A fitted model's guesses for real and hypothetical materials (not first-principles results)

[ML-DFT-PBEsol] Ba₆Sr₃Ag₈Sn₁₂Pd₄ [Immm, no. 71]: electron-phonon resistivity at 300 K = 55 μΩ-cm
[ML-DFT-PBEsol] EuZn₂CuNi₅ [I4/mmm, no. 139]: electron-phonon resistivity at 300 K = 16 μΩ-cm
[ML-PBEsol+SOC] Mg₆Al₅Zn₉Sb₁₅ [P3, no. 143]: electron-phonon resistivity at 300 K = 58 μΩ-cm
[ML-DFT (r2SCAN)] HgTl4Te3 [P2/c]: electron-phonon resistivity at 300 K = 132 μΩ-cm
[ML-DFT-PBEsol] MnAlNiPt [C2, no. 5]: electron-phonon resistivity at 300 K = 12 μΩ-cm
[ML-DFT-PBEsol] TaTe [R-3m]: electron-phonon resistivity at 300 K = 128 μΩ-cm
[ML-DFT (r2SCAN)] TiNi₂CuBe₂ [Cmmm, no. 65]: electron-phonon resistivity at 300 K = 16 μΩ-cm
[ML-DFT-PBEsol] YMo₂N₃ [R3̄m, no. 166]: electron-phonon resistivity at 300 K = 64 μΩ-cm
[ML-DFT (r2SCAN)] Ti3Co2GeC3 [P63mc]: electron-phonon resistivity at 300 K = 64 μΩ-cm
[ML-DFT (r2SCAN)] SrPdIn₂ [Cmcm, no. 63]: electron-phonon resistivity at 300 K = 21 μΩ-cm
[ML-DFT-PBEsol] Y₅Mg₄U₆P₈Rh₈ [Pm, no. 6]: electron-phonon resistivity at 300 K = 165 μΩ-cm
[ML-DFT (r2SCAN)] Ti2C2Br [Pmm2]: electron-phonon resistivity at 300 K = 31 μΩ-cm
[ML-DFT (r2SCAN)] Ca₄Zr₈CrRu₇ [I4/mmm, no. 139]: electron-phonon resistivity at 300 K = 35 μΩ-cm
[ML-DFT-PBEsol] Fe₃Ni₂₀Si₆ [Fm3̄m, no. 225]: electron-phonon resistivity at 300 K = 41 μΩ-cm
[ML-DFT-PBEsol] La3SiCs2 [Immm]: electron-phonon resistivity at 300 K = 119 μΩ-cm
[ML-DFT (r2SCAN)] CaSn2Ge2 [I4/mmm]: electron-phonon resistivity at 300 K = 34 μΩ-cm
[ML-DFT (r2SCAN)] Sc12Ga9Si3Rh [Im-3]: electron-phonon resistivity at 300 K = 98 μΩ-cm
[ML-DFT (r2SCAN)] MgCr2 [R-3m]: electron-phonon resistivity at 300 K = 47 μΩ-cm
[ML-DFT-PBEsol] ReTcC [P6₃mc, no. 186]: electron-phonon resistivity at 300 K = 14 μΩ-cm
[ML-PBEsol+SOC] Zr₃TiH₈ [I4/mmm, no. 139]: electron-phonon resistivity at 300 K = 25 μΩ-cm
[ML-PBEsol+SOC] InSi₆ [R3, no. 146]: electron-phonon resistivity at 300 K = 37 μΩ-cm
[ML-DFT (r2SCAN)] BaInCl [R3̄m, no. 166]: electron-phonon resistivity at 300 K = 94 μΩ-cm
[ML-PBEsol+SOC] Hf₂ScN₂ [I2₁2₁2₁, no. 24]: electron-phonon resistivity at 300 K = 37 μΩ-cm
[ML-DFT (r2SCAN)] CoGa₂Mg₆ [P6̄2m, no. 189]: electron-phonon resistivity at 300 K = 21 μΩ-cm